crystal; theory; segregation free energy at grain boundaries (ΔF_seg) [eV]
tantalum in nickel at 450 K; ML-DFT-r2SCAN; -0.5
Sr in Ag at 600 K; ML-DFT-r2SCAN; -0.9
Ca in Al at 700 K; ML-DFT-r2SCAN; -1.1